Estimates, from a fitted model

For each compound: ML-estimated thermal conductivity [W/mK]; ML-estimated volume per atom [Å³]; ML-estimated melting point [K]
Ba₃Hf₂Se₇ 0.71, 29.4, 1700
NdBiSe₂O 1.42, 23.9, 1400
ZnSnP0.92As1.08 3.57, 23.8, 1100
SVP 6.2, 14.47, 1500
Sr3AlN3 2.14, 18.35, 1600
cubic Ca₃Ga₃Sn₄ [I4̄3d] 4.58, 25.6, 980
Mg₆SiO₈ 9.6, 9.59, 2300
NbNiSn 6.7, 17.20, 1500
ScRuSb 14.1, 18.86, 1800
DyH7C2S2O13 1.33, 10.97, 590
Sn₂Zn₃O₆ 4.63, 12.95, 1400
TmPdO 24.8, 15.00, 2000
BaSnTe₃ 0.439, 36.3, 1100
CsBi₀.₉₇Sb₀.₀₃ 0.56, 47.6, 830
RbVYAs₂HO₉ 1.56, 14.13, 1300
Cr₀.₂Co₀.₈Sb 6.4, 17.70, 1300
K₂CaV₂CoO₈ 1.69, 14.77, 1400
Mn₃Sn₂Te₆ 1.17, 28.6, 990
Cs₃Sb₂Br₆Cl₃ 0.313, 36.3, 880
LiScSe₂ 2.61, 20.8, 1600
YCd₀.₀₅Ni₀.₉₅Sb 2.09, 21.0, 1700
PbICl 0.500, 31.2, 690
Tm0.6Y0.4NiSb [F-43m] 2.62, 20.5, 1800
InO 21.2, 17.51, 1600
In2Te2Se [R-3m] 0.88, 32.3, 1000
CaMgTiO₄ 3.11, 11.61, 2000
YbMg₂O₂ 3.38, 13.57, 1900
CsSe 0.69, 43.9, 890
Ba₄GdB₃O₁₀ 1.52, 15.16, 1800
Lu₂Ga₂.₅₁₉Al₀.₄₃ 13.0, 20.3, 1500
TbPdSb 2.16, 23.0, 1800
GaGe₂V 4.15, 16.23, 1100